# Output of a DFT surrogate for materials that may not exist

With ML-DFT-r2SCAN, we obtain for ordered FePtGe$_{0.5}$Si$_{0.5}$ (No. 99) a K$_{0}$ of 175 GPa.